Rough figures, taken from calculations and perturbed at random

crystal & space group & case & theory & remark & trap depth Ec − Et (0/2-) [eV] \\
\hline
alpha-Al2O3 & R-3c & Zn–Cu defect pair (Zn_Al–Cu_i) & approximate HSE06 & the host may rearrange around Zn_Al–Cu_i(-2); Zn_Al–Cu_i can rearrange into a lower defect & 0.83 \\